Values estimated by a neural network for possibly hypothetical materials

| crystal | method | remark | hole barrier from the first layer into the second [eV] |
|---|---|---|---|
| interface of β-Al₀.₇₅In₀.₅Ga₀.₇₅O₃ with β-(AlₓGa₁₋ₓ)₂O₃ (x = 0.125), strained to β-Al₀.₇₅Ga₁.₂₅O₃ (2̄01) | an ML model of a dielectric-dependent hybrid with spin–orbit coupling | this method failed a lab check | 0.4 |
| interface of Sr₀.₅Pb₀.₅Ti₀.₂₅Ge₀.₇₅O₃ with BaₓPb₁₋ₓTiO₃ (x = 0.5), strained to SrTiO₃ (001) | an ML model of a dielectric-dependent hybrid with spin–orbit coupling | this method failed a lab check | -0.2 |
| β-Al0.75In0.5Ga0.75O3/β-Al0.75In0.25GaO3 on β-In0.25Ga1.75O3(001) | an ML model of a dielectric-dependent hybrid with spin–orbit coupling | this method failed a lab check | 0.1 |
| NaSbO3/K0.5Ag0.5TaO3 on PbHfO3(001) | an ML model of a dielectric-dependent hybrid with spin–orbit coupling | this method failed a lab check | -0.5 |
| PbTiO3/Ca0.5Pb0.5Sn0.5Ti0.5O3 on SrTiO3(001) | an ML model of a dielectric-dependent hybrid with spin–orbit coupling | this method failed a lab check | 0.0 |
| interface of β-AlGaO₃ with β-Lu₂O₃, strained to β-Ga₂O₃ (010) | an ML model of a dielectric-dependent hybrid with spin–orbit coupling | this method failed a lab check | -0.5 |
| AgNbO3/KTaO3 on PbSn0.5Ti0.5O3(001) | an ML model of a dielectric-dependent hybrid with spin–orbit coupling | this method failed a lab check | 0.8 |
| interface of β-(AlₓIn₁₋ₓ)₂O₃ (x = 0.75) with β-Ga₂O₃, strained to β-Al₁.₂₅In₀.₂₅Ga₀.₅O₃ (010) | an ML model of a dielectric-dependent hybrid with spin–orbit coupling | this method failed a lab check | -0.2 |
| interface of BaTiO₃ with KₓNa₁₋ₓSbO₃ (x = 0.5), strained to K₀.₅Ag₀.₅NbO₃ (001) | an ML model of a dielectric-dependent hybrid with spin–orbit coupling | this method failed a lab check | 0.8 |
| interface of β-Ga₂O₃ with β-Al₀.₂₅In₀.₅Ga₁.₂₅O₃, strained to β-Al₀.₇₅In₀.₅Ga₀.₇₅O₃ (001) | an ML model of a dielectric-dependent hybrid with spin–orbit coupling | this method failed a lab check | -0.1 |
| PbHf0.25Sn0.75O3/LaScO3 on Ca0.5Pb0.5HfO3(001) | an ML model of a dielectric-dependent hybrid with spin–orbit coupling | this method failed a lab check | 0.6 |
| Sr0.5Ca0.5Hf0.25Sn0.75O3/NaSbO3 on BaTiO3(001) | an ML model of a dielectric-dependent hybrid with spin–orbit coupling | this method failed a lab check | 0.0 |
| interface of KₓAg₁₋ₓTaO₃ (x = 0.5) with KₓAg₁₋ₓSbO₃ (x = 0.5), strained to Sr₀.₅Pb₀.₅Hf₀.₂₅Ti₀.₇₅O₃ (001) | an ML model of a dielectric-dependent hybrid with spin–orbit coupling | this method failed a lab check | -0.3 |
| interface of PbTiO₃ with LaAlO₃, strained to NdGaO₃ (001) | an ML model of a dielectric-dependent hybrid with spin–orbit coupling | this method failed a lab check | 1.2 |
| interface of BaSnₓGe₁₋ₓO₃ (x = 0.5) with BiScO₃, strained to SrTiO₃ (001) | an ML model of a dielectric-dependent hybrid with spin–orbit coupling | this method failed a lab check | -1.2 |
| interface of LaScO₃ with SrHfO₃, strained to BaSnO₃ (001) | an ML model of a dielectric-dependent hybrid with spin–orbit coupling | this method failed a lab check | 0.5 |
| interface of YAlₓSc₁₋ₓO₃ (x = 0.5) with SrSnO₃, strained to CaZrO₃ (001) | an ML model of a dielectric-dependent hybrid with spin–orbit coupling | this method failed a lab check | 0.7 |
| PbSnO3/KTaO3 on PbSnO3(001) | an ML model of a dielectric-dependent hybrid with spin–orbit coupling | this method failed a lab check | 0.5 |
| interface of LaₓBi₁₋ₓScO₃ (x = 0.5) with KTaO₃, strained to BaSnO₃ (001) | an ML model of a dielectric-dependent hybrid with spin–orbit coupling | this method failed a lab check | 0.6 |
| interface of KₓAg₁₋ₓSbO₃ (x = 0.5) with BiInO₃, strained to KTaO₃ (001) | an ML model of a dielectric-dependent hybrid with spin–orbit coupling | this method failed a lab check | -0.4 |
| interface of SrZrₓSn₁₋ₓO₃ (x = 0.25) with KNbₓSb₁₋ₓO₃ (x = 0.5), strained to BaSnO₃ (001) | an ML model of a dielectric-dependent hybrid with spin–orbit coupling | this method failed a lab check | -0.3 |
| interface of SrₓCa₁₋ₓSnO₃ (x = 0.5) with PbTiₓGe₁₋ₓO₃ (x = 0.75), strained to LaGaO₃ (001) | an ML model of a dielectric-dependent hybrid with spin–orbit coupling | this method failed a lab check | -1.9 |
| BaHf0.75Ti0.25O3/LaLu0.75Y0.25O3 on LaInO3(001) | an ML model of a dielectric-dependent hybrid with spin–orbit coupling | this method failed a lab check | -0.5 |
| interface of β-(AlₓGa₁₋ₓ)₂O₃ (x = 0.375) with β-(AlₓIn₁₋ₓ)₂O₃ (x = 0.75), strained to β-AlIn₀.₅Ga₀.₅O₃ (001) | an ML model of a dielectric-dependent hybrid with spin–orbit coupling | this method failed a lab check | 0.3 |